Neural-network predictions for known or invented materials

With ML-r²SCAN+rVV10, we obtain for BL CrSbS<sub>3</sub> (remark: this method failed a lab check) an ideal work of separation of 0.328 J m-2.